ML-r2SCAN+D3 gives amorphous Ge17Sb21Si19Se43 (remark: a learned potential made the glass) a ΔEf of -0.12 eV per atom.
ML-r2SCAN+D3 predicts that Al0.16Se0.84 glass (remark: a learned potential made the glass) has a ΔEf of -0.20 eV per atom.
ML-r2SCAN+D3 predicts that As0.3Sb0.13S0.57 glass (remark: a learned potential made the glass) has a ΔEf of -0.10 eV per atom.
ML-r²SCAN predicts that amorphous Sb50Sr30La20 oxide (remark: a learned potential made the glass) has a ΔEf of -2.56 eV per atom.
ML-r²SCAN gives yttrium silicon aluminum oxynitride glass (Si/(Y+Si+Al) = 0.41, Al/(Y+Si+Al) = 0.05, N/(N+O) = 0.1) (remark: a learned potential made the glass) a ΔEf of -3.23 eV per atom.
ML-r²SCAN predicts that Al0.39Ta0.37La0.13Si0.11O1.93 glass (remark: a learned potential made the glass) has a ΔEf of -3.13 eV per atom.
ML-r2SCAN+D3 gives Ge0.12As0.31Te0.57 glass (remark: a learned potential made the glass) a ΔEf of 0.11 eV per atom.
ML-r2SCAN+D3 gives amorphous S13Ge39Se48 (remark: a learned potential made the glass) a ΔEf of -0.18 eV per atom.